Compound	Space group	Functional	Shear modulus [GPa]
In₃Ni₂Y₃	P-62m	ML-r²SCAN	36.5
Ti6SiSe2S3	C2/m	ML-r²SCAN	71